A fitted model's guesses for real and hypothetical materials.

We ran ML-r2SCAN+rVV10 on RhTe (space group Cmcm) and found that its volume-normalized absorption cross section of a small nanosphere in water (700–1350 nm) is 6.21 μm²/μm³.
When Ba3Ca6Zn4Ag2 (space group P1) is calculated with ML-DFT (r2SCAN), the volume-normalized absorption cross section of a small nanosphere in water (700–1350 nm) is 5.97 μm²/μm³.